Rough figures, taken from calculations and perturbed at random

zinc-blende ZnTe, nearest-neighbor pair of interstitial H and N on the Te site by approximate HSE06 (remark: the host may rearrange around N_Te–H_i(-2)) => 0/-2 thermodynamic level below the CBM 0.15 eV
bixbyite In2O3, Be at an In site by approximate HSE06 => depth of the 0/-1 level below the CBM 1.8 eV
orthorhombic Si2N2O, Si vacancy beside a missing O atom by approximate HSE06 (remark: the host may rearrange around v_O–v_Si(+2); a lower state of v_O–v_Si(+2) may be missing) => CBM-referenced depth of ε(+2/0) 4.88 eV